Estimates for ideal, clean interfaces

- Pm-3m TmAu(111) on I4/m Ba2CaWO6(110): ML-predicted r²SCAN+rVV10 (remark: this method failed a lab check: work of separation) work of separation 2.13 J/m^2
- orthorhombic SrCaGe(100) on a trigonal Li2ZrF6(10-10) substrate: ML-predicted r²SCAN+rVV10 work of separation 0.53 J/m^2
- SnSe(100) [Pnma] on a hexagonal CdS(10-10) substrate: ML-predicted r²SCAN+rVV10 work of separation 0.45 J/m^2
- Im-3m K(110) on P63/mmc Tb(10-11): ML-predicted r²SCAN+rVV10 work of separation 0.47 J/m^2
- Pm-3m TmTl(111) on P-3m1 CaMg2Bi2(0001): ML-predicted r²SCAN+rVV10 (remark: this method failed a lab check: work of separation) work of separation 1.26 J/m^2
- cubic SrS(100) on a tetragonal HfSiO4(110) substrate: ML-predicted r²SCAN+rVV10 work of separation 0.48 J/m^2
- rhombohedral HgIn(11-20) on a cubic RuAl(110) substrate: ML-predicted r²SCAN+rVV10 work of separation 2.44 J/m^2
- P63/mcm Zr5Al3C(0001) on Pm-3m CoAl(111): ML-predicted r²SCAN+rVV10 work of separation 4.92 J/m^2
- Im-3m Li(110) on Cmc21 Si2N2O(110): ML-predicted r²SCAN+rVV10 (remark: this method failed a lab check: work of separation) work of separation 2.38 J/m^2
- Ir(111)/SnO2-ended BaSnO3(001) (cubic perovskite structure): ML-predicted r²SCAN+rVV10 (remark: this method failed a lab check: a work of adhesion's change between two substrates) work of separation 2.11 J/m^2
- cubic PtIn2(111) on a tetragonal MnIr(110) substrate: ML-predicted r²SCAN+rVV10 work of separation 2.69 J/m^2
- Fm-3m NiSi2(110) on I-42d CaGeN2(110): ML-predicted r²SCAN+rVV10 (remark: this method failed a lab check: work of separation) work of separation 1.62 J/m^2
- cubic Fe4N(111) on a trigonal Ta2N(11-2-1) substrate: ML-predicted r²SCAN+rVV10 work of separation 4.25 J/m^2
- tetragonal NbTe4(111) on a trigonal CaMg2Bi2(10-11) substrate: ML-predicted r²SCAN+rVV10 (remark: this method failed a lab check: work of separation) work of separation 0.47 J/m^2
- cubic Co(100) on a tetragonal VNi3(001) substrate: ML-predicted r²SCAN+rVV10 work of separation 6.44 J/m^2
- tetragonal CaWO4(112) on an orthorhombic Ag2BaSnS4(001) substrate: ML-predicted r²SCAN+rVV10 work of separation 0.8 J/m^2
- cubic Pd16S7(110) on a tetragonal IrO2(100) substrate: ML-predicted r²SCAN+rVV10 work of separation 2.41 J/m^2
- C2/m Ni3Sn4(001) on P-3m1 SrMg2As2(0001): ML-predicted r²SCAN+rVV10 (remark: this method failed a lab check: work of separation) work of separation 1.08 J/m^2
- orthorhombic BaMgF4(010) on a monoclinic Ca3WO6(10-1) substrate: ML-predicted r²SCAN+rVV10 work of separation 0.93 J/m^2
- cubic K2PtCl6(100) on a tetragonal Ca4As2O(001) substrate: ML-predicted r²SCAN+rVV10 work of separation 0.55 J/m^2
- P63/mmc Ta2AlC(0001) on I4122 CdAs2(100): ML-predicted r²SCAN+rVV10 (remark: this method failed a lab check: work of separation) work of separation 2.98 J/m^2
- Ir(111) on La-ended La2SiO5(010) (X1 oxyorthosilicate structure): ML-predicted r²SCAN+rVV10 (remark: this method failed a lab check: a work of adhesion's change between two substrates) work of separation 1.08 J/m^2
- Pa-3 PdSb2(110) on I41/amd ScVO4(101): ML-predicted r²SCAN+rVV10 (remark: this method failed a lab check: work of separation) work of separation 0.73 J/m^2
- hexagonal Cd(10-10) on an orthorhombic YGe(001) substrate: ML-predicted r²SCAN+rVV10 work of separation 1.58 J/m^2
- tetragonal Nb3B2(110) on a cubic HgF2(110) substrate: ML-predicted r²SCAN+rVV10 (remark: this method failed a lab check: work of separation) work of separation 4.89 J/m^2
- P63/mmc TiSe(10-10) on C2/m Nb6C5(021): ML-predicted r²SCAN+rVV10 work of separation 2.58 J/m^2
- Pm-3n V3Sb(110) on F-43m GaSb(110): ML-predicted r²SCAN+rVV10 (remark: this method failed a lab check: work of separation) work of separation 3.49 J/m^2
- orthorhombic AuSn4(110) on a trigonal BaMg2Sb2(10-11) substrate: ML-predicted r²SCAN+rVV10 (remark: this method failed a lab check: work of separation) work of separation 0.71 J/m^2
- cubic YZn(110) on an orthorhombic CaAg(111) substrate: ML-predicted r²SCAN+rVV10 work of separation 1.64 J/m^2
- tetragonal NbP(101) on a cubic Th(100) substrate: ML-predicted r²SCAN+rVV10 work of separation 3.39 J/m^2
- tetragonal WSi2(101) on a cubic ZnSe2(110) substrate: ML-predicted r²SCAN+rVV10 (remark: this method failed a lab check: work of separation) work of separation 1.88 J/m^2
- hexagonal WS2(0001) on a trigonal B2O3(01-11) substrate: ML-predicted r²SCAN+rVV10 work of separation 0.23 J/m^2